Estimated by a model fitted to DFT

N at an O site next to a Sn atom occupying a Hf site in monoclinic HfO2 was studied in surrogate HSE06 (remark: shallow levels aren't counted), where its transition level above valence band (+2/-1) equals 1.74 eV.

Within surrogate HSE06, a nearest-neighbor pair of interstitial O and substitutional In on the C sublattice in 4H-SiC (remark: shallow levels aren't counted) is found to have an energy of the -1/-3 transition above the valence band top of 2.94 eV.

A defect pair of a vanadium interstitial and a Li interstitial in beta-gallium sesquioxide (C2/m, monoclinic) was studied in ML-DFT-HSE06, where its binding energy (positive if they attract) (Li_i(+1) + vanadium_i(+1) → Li_i–vanadium_i(+2)) equals -0.14 eV.

A complex of the N interstitial and Ag occupying one Ga site at nearest-neighbour separation in wurtzite GaN (P63mc) was studied in ML-HSE06 (remark: shallow levels aren't counted), where its transition level below conduction band (0/-1) equals 1.6 eV.

Within ML-estimated HSE06, the first-neighbour pair formed by Mg occupying one Ga site and one Ca atom in place of a host Ga atom in ZB GaAs (remark: shallow levels aren't counted) is found to have a transition level above valence band (0/-1) of 0.07 eV.